Surrogate-model predictions

{"compound": "SiC", "space_group": "P63mc", "system": "H migration by the vacancy mechanism, 4H, on Si's site, paired with a vacancy of Si, charge +1", "method": "ML-estimated r²SCAN", "migration barrier [eV]": 4.06}
{"compound": "GaN", "space_group": "P63mc", "system": "Ti migration by the interstitial mechanism, wurtzite, charge 0", "method": "ML-r²SCAN", "migration barrier [eV]": 1.82}
{"compound": "ZrO2", "space_group": "P42/nmc", "system": "As migration by the interstitial mechanism, tetragonal, charge -1", "method": "ML-HSE06", "migration barrier [eV]": 0.9}